Approximate values from a learned model for real and hypothetical materials (not calculations):

W₂MnGe₆ (space group P6₃/mcm) by ML-DFT (r2SCAN) → Fermi-level spin polarization magnitude 1 %
V₃S₅ (space group Cmcm) by ML-r2SCAN+U → Fermi-level spin polarization magnitude 93 %